Estimates for ideal, clean interfaces

| Crystal | Method | Remark | Ideal work of separation [J/m2] |
|---|---|---|---|
| YIr2 (111)/CoPt (101) stack | ML-predicted r2SCAN+rVV10 | - | 3.74 |
| Nb2Se3 (10-1)/WC (11-20) stack | ML-predicted r2SCAN+rVV10 | - | 1.75 |
| Mo (110)/SnS (100) stack | ML-predicted r2SCAN+rVV10 | this method failed a lab check: work of separation | 2.22 |
| Cu (100)/ZnGeN2 (010) stack | ML-predicted r2SCAN+rVV10 | this method failed a lab check: work of separation | 2.07 |
| F-43m ZnSe(110) on P-4m2 InGaAs2(112) [zincblende (110)] | ML-predicted r2SCAN+rVV10 | - | 1.23 |
| P63/mmc Al5C3N(0001) on Fd-3m C(111) | ML-predicted r2SCAN+rVV10 | - | 2.33 |
| Pbcn FeAl3Si2(100) on P4/nmm TaMoN(001) | ML-predicted r2SCAN+rVV10 | - | 1.52 |
| Pt (100)/PdSe2 (001) stack | ML-predicted r2SCAN+rVV10 | this method failed a lab check: work of separation | 1.83 |
| Bi (01-12)/VB2 (10-12) stack | ML-predicted r2SCAN+rVV10 | - | 2.26 |
| P63/mmc Hf(0001) on I41/amd YSi2(001) | ML-predicted r2SCAN+rVV10 | - | 3.88 |
| MgO (100)/Pr2O2S (0001) stack | ML-predicted r2SCAN+rVV10 | - | 0.59 |
| Im-3m Cs(100) on P-6m2 WC(10-10) | ML-predicted r2SCAN+rVV10 | - | 1 |
| TaNi2 (110)/Ga2Te5 (100) stack | ML-predicted r2SCAN+rVV10 | this method failed a lab check: work of separation | 2.05 |
| ScN (100)/Tm2O2S (0001) stack | ML-predicted r2SCAN+rVV10 | - | 1.37 |
| Rh2P (100)/rhombohedral MoS2 (0001) stack | ML-predicted r2SCAN+rVV10 | this method failed a lab check: work of separation | 2.05 |
| TiRu (110)/TaRu (101) stack | ML-predicted r2SCAN+rVV10 | - | 5.62 |